Crystal, Space group, Theory, Index of refraction along c at a wavelength of 589 nm
AgCoCrF6, P-31c, ML-r²SCAN+U shifted to the HSE06 gap, 1.57
LaCe3Sm2Br6O6, No. 2, ML-r²SCAN+rVV10 shifted to the HSE06 gap, 1.91
Ca5Sc3O12N, No. 176, ML-r²SCAN shifted to the HSE06 gap, 1.87
Y3MgGaSe7, No. 173, ML-r²SCAN+rVV10 shifted to the HSE06 gap, 2.89
Na3Li2Ac3Y2Ag10Sb10, No. 164, ML-r²SCAN+rVV10 shifted to the HSE06 gap, 4.70
CsNaHgS2, No. 67, ML-r²SCAN+rVV10 shifted to the HSE06 gap, 2.26
GeP2S6, No. 146, ML-r²SCAN+rVV10 shifted to the HSE06 gap, 2.63
CaSc2O4, No. 62, ML-r²SCAN+rVV10 shifted to the HSE06 gap, 2.00
Zr3Sb2(PO4)6, R3, ML-r²SCAN shifted to the HSE06 gap, 1.76
RhBr2F, No. 70, ML-r²SCAN+rVV10 shifted to the HSE06 gap, 2.32
Cs3Sb2Br9, No. 43, ML-r²SCAN+rVV10 shifted to the HSE06 gap, 2.34
Rb5HCl4, No. 139, ML-r²SCAN+rVV10 shifted to the HSE06 gap, 1.56
BaPdF5, C2/c, ML-r²SCAN shifted to the HSE06 gap, 2.40
O3Br2F4, No. 139, ML-r²SCAN shifted to the HSE06 gap, 1.97
Ca3BaSe4, No. 47, ML-r²SCAN shifted to the HSE06 gap + SOC, 2.37
Ba2Pt(IO3)6, No. 148, ML-r²SCAN shifted to the HSE06 gap, 2.09
CrTiP2O10, No. 115, ML-r²SCAN+rVV10 shifted to the HSE06 gap, 2.20
Sr5Sc2Al4Ga8O26, No. 6, ML-r²SCAN shifted to the HSE06 gap, 1.79
K3CaMn4Pb3Cl21, No. 123, ML-r²SCAN+rVV10 shifted to the HSE06 gap, 1.86
C6H6AgClO4, No. 63, ML-r²SCAN+rVV10 shifted to the HSE06 gap, 1.81
Zn2Ga2O5, No. 61, ML-r²SCAN shifted to the HSE06 gap, 1.92
BiPdNbO6, No. 163, ML-r²SCAN shifted to the HSE06 gap, 2.98
Co2GeO3, P-1, ML-r²SCAN+U shifted to the HSE06 gap, 2.33
Ba3Ca2Mg30Ni5O40, No. 148, ML-r²SCAN+U shifted to the HSE06 gap, 1.80